NaZnNbO4 in Cmcm by ML-r2SCAN meta-GGA → maximum IR mode intensity 1204 km/mol
CaMgRh2O5 in Pnma by ML-r2SCAN and HSE06 → maximum IR mode intensity 920 km/mol
NiV2O6 in P42/mnm by ML-r2SCAN+U and HSE06 → maximum IR mode intensity 6498 km/mol
Mg2CdZn2Te5 in Imm2 by ML-r2SCAN+rVV10 and r2SCAN → maximum IR mode intensity 371 km/mol
CaCdP2O7 in P-1 by ML-r2SCAN meta-GGA → maximum IR mode intensity 1288 km/mol
Fr4BaPbBr8 in P2_1/c by ML-r2SCAN+rVV10 and r2SCAN → maximum IR mode intensity 221 km/mol
MgInMoF6 in Imma by ML-r2SCAN+U and HSE06 → maximum IR mode intensity 561 km/mol
Sc6MgSi2S14 in P3 by ML-r2SCAN meta-GGA → maximum IR mode intensity 2602 km/mol
Ba3Ca3Ga4As8 in I-42m by ML-r2SCAN+rVV10 and r2SCAN → maximum IR mode intensity 1189 km/mol
Fe6MoO12 in R-3 by ML-r2SCAN meta-GGA → maximum IR mode intensity 6150 km/mol
Ba3S2Se in P-3m1 by ML-r2SCAN+rVV10 and r2SCAN → maximum IR mode intensity 889 km/mol
CaPtP2O7 in Imma by ML-r2SCAN meta-GGA → maximum IR mode intensity 2136 km/mol
Ba5Sn4S13 in I4/mmm by ML-r2SCAN+rVV10 and r2SCAN → maximum IR mode intensity 2435 km/mol
Bi2Sn2O7 in P41212 by ML-r2SCAN meta-GGA → maximum IR mode intensity 1708 km/mol
Gd4Ti3O12 in Cm by ML-GGA-PBEsol → maximum IR mode intensity 3047 km/mol
lithium aluminum sulfate in C2/m by ML-r2SCAN meta-GGA → maximum IR mode intensity 1998 km/mol
MnGaF5 in C2/c by ML-r2SCAN+U and HSE06 → maximum IR mode intensity 434 km/mol
thorium nitride iodide in P4/nmm by ML-r2SCAN meta-GGA → maximum IR mode intensity 3373 km/mol
Ni2La2MgTi3O12 in P1 by ML-r2SCAN meta-GGA → maximum IR mode intensity 2558 km/mol
Cu3TaTe3S in R3m by ML-r2SCAN+rVV10 and r2SCAN → maximum IR mode intensity 101 km/mol
digallium pentatelluride in P2_12_12 by ML-r2SCAN+rVV10 and r2SCAN → maximum IR mode intensity 359 km/mol
Bi6MgNb3O18 in P1 by ML-r2SCAN meta-GGA → maximum IR mode intensity 3457 km/mol
GdBi2O4I in P4/mmm by ML-r2SCAN and HSE06 → maximum IR mode intensity 4789 km/mol
Fe2SiSnB2Mo2O14 in R-3 by ML-r2SCAN+U and HSE06 → maximum IR mode intensity 6130 km/mol